Machine-learning estimates, not calculations

compound & theory & ideal work of separation (W_sep) [J/m2] \\
\hline
film of cubic lanthanum (100) on MnIr (112) & estimated r²SCAN+rVV10 & 3.25 \\